crystal & symmetry & system & method & remark & result \\
\hline
orthorhombic BeBPSe & Pmn2$_{1}$ & - & ML-HSE & - & estimated band gap 2.28 eV \\
rhombohedral Ni$_{3}$Se$_{2}$(10$\bar{1}$1)/hexagonal TiSe(10$\bar{1}$0) junction & - & - & ML-r2SCAN+rVV10 & this method failed a lab check & work of separation 1.09 J/m² \\
orthorhombic Ru$_{5}$Si$_{3}$(110)/cubic Y$_{2}$O$_{3}$(110) junction, coincidence cell 2 & - & - & ML-r2SCAN+rVV10 & this method failed a lab check & work of separation 1.85 J/m² \\
rhombohedral Sn$_{6}$Pt$_{2}$Bi & R$\bar{3}$m & - & ML-r²SCAN & - & plasma frequency 4.51 eV \\
crystalline Ga3Ru on amorphous HfO2 with 7 O/nm² between them & - & - & ML-r²SCAN & a learned potential made the glass & unrelaxed work of separation 2.76 J/m² \\
(10$\bar{1}$2) hexagonal RaSn$_{3}$O$_{4}$ surface & P$\bar{6}$2c & - & ML-r²SCAN & - & surface energy 0.46 J/m² \\
(011) orthorhombic Mg$_{2}$Ni$_{2}$Ge surface & Immm & - & ML-r²SCAN & - & work function 3.74 eV \\
orthorhombic NaLiTa$_{2}$Mo$_{4}$O$_{12}$ & Amm2 & - & ML-r2SCAN+U+rVV10 & - & hole mass 3.7 m_e \\
(201) tetragonal Cd$_{2}$GeB$_{2}$O$_{7}$ surface & P$\bar{4}$2$_{1}$m & from the bulk band edges & ML-HSE & - & ionization energy 7.95 eV \\
ZrNi2Ga on AlGaAs2(110) & - & - & ML-r2SCAN with HSE06 band edges & this method failed a lab check & electron barrier 0.77 eV \\
ZnSe0.625Te0.375/AlAs0.4375Sb0.5625 on InP(001) & - & - & ML-HSE06 with spin–orbit coupling & this method failed a lab check & hole barrier from the first layer into the second -0.55 eV \\
a-Al$_{42.1}$La$_{2.7}$O$_{31.5}$N$_{23.8}$ & - & - & ML-r2SCAN with HSE06's shift & a learned potential made the glass; this method failed a lab check & estimated Tauc gap 4.58 eV \\
CaAu$_{5}$ contact to 3C-SiC(001) & - & - & ML-r2SCAN with HSE06 band edges & this method failed a lab check & electron barrier 0.32 eV \\
Pb(111) on CaTiO3(001) (orthorhombic perovskite structure) & - & - & ML-r2SCAN+rVV10 & this method failed a lab check & work of separation 0.48 J/m² \\
tetragonal TiAl(001)/cubic CaSe(100) junction & - & - & ML-r2SCAN+rVV10 & this method failed a lab check & work of separation 1.30 J/m² \\
monoclinic W$_{2}$ThO$_{4}$ & C2/m & - & ML-HSE & - & estimated band gap 0.89 eV \\